Crystal  Symmetry  Case  Theory  Remark  Result
OsPt–HfO2 interface, with 4.5 O/nm² at the interface  -  -  ML-DFT-r2SCAN  a learned potential made the glass  work per unit area to separate the interface without relaxation 2.3 J/m²
Cmcm BaPd(010) on Imm2 SrSi6N8(010)  -  -  ML-r2SCAN+rVV10  this method failed a lab check  work of separation 1.4 J/m²
interface of Cd0.875Mg0.125S0.5Se0.5 with Hg0.4375Cd0.125Mg0.4375Se, pseudomorphic on ZnTe(001)  -  -  ML-HSE06 + spin-orbit coupling  this method failed a lab check  conduction band discontinuity ΔE_c (positive if higher in Hg0.4375Cd0.125Mg0.4375Se) -0.3 eV
Ag3In deposited on GaAs (110)  -  -  ML-r2SCAN with HSE06 band edges  this method failed a lab check  n-type barrier height 0.8 eV
Mg3O2S  Cmcm  -  ML-r2SCAN+rVV10  -  modulus of rigidity (G) 70 GPa
Ca6SeS4O  P-6m2  -  ML-r2SCAN and r2SCAN+rVV10  -  static dielectric constant κ 12
CaAu2O4  I4_1/a  Ag_O defect  ML-r2SCAN with HSE06 band edges  further charges may be stable  E(-1/0) - E_VBM 2.5 eV
SrLu2Hf4S12  C2/m  -  ML-r2SCAN+rVV10  -  conduction-band effective mass 0.7 mₑ